Machine-learning estimates, not calculations

compound & case & method & migration enthalpy [eV] \\
\hline
monoclinic HfO2 & B_i in charge state -1 & surrogate r2SCAN & 1.74 \\